According to ML-r2SCAN, HgMgTe₂ in #26 (at T = 300 K) has a tunnelling percent of conductivity of 8.8. According to ML-r²SCAN+U, MnGaTeO₆ in #15 (at T = 300 K) has a tunnelling percent of conductivity of 4.4. At the ML-r2SCAN level, Ga₂(CN₂)₃ in #167 (at T = 300 K) shows a tunnelling percent of conductivity of 9.0. At the ML-r²SCAN+rVV10 level, ZnGeAsP in #24 (at T = 300 K) shows a tunnelling percent of conductivity of 0.4. According to ML-r2SCAN, RbAgS in #194 (at T = 300 K) has a tunnelling percent of conductivity of 4.4. At the ML-r²SCAN+rVV10 level, cesium uranyl bromide in #14 (at T = 300 K) shows a tunnelling percent of conductivity of 38.7. At the ML-r2SCAN level, CuZn₂InS₄ in #121 (at T = 300 K) shows a tunnelling percent of conductivity of 1.1. According to ML-r2SCAN, NaBa3AgO6 in R-3c (at 300 K) has a tunnelling percent of conductivity of 7.3. According to ML-r2SCAN, AgAsSO₆ in #149 (at T = 300 K) has a tunnelling percent of conductivity of 4.8. At the ML-r2SCAN level, Rb₂SrCr₂O₈ in #166 (at T = 300 K) shows a tunnelling percent of conductivity of 38.4. At the ML-r2SCAN level, CdMnSc₄Se₈ in #216 (at T = 300 K) shows a tunnelling percent of conductivity of 4.8. According to ML-r2SCAN, barium zincate in #63 (at T = 300 K) has a tunnelling percent of conductivity of 5.5. At the ML-r2SCAN level, La₄Ti₂ZnCuO₁₂ in #8 (at T = 300 K) shows a tunnelling percent of conductivity of 26.0. According to ML-r2SCAN, Ac5B4N9 in Pbcm (at 300 K) has a tunnelling percent of conductivity of 24.2. According to ML-r2SCAN, AgCoY₄Se₈ in #216 (at T = 300 K) has a tunnelling percent of conductivity of 8.6. According to ML-r²SCAN+rVV10, CsHoZnTe₃ in #63 (at T = 300 K) has a tunnelling percent of conductivity of 6.4.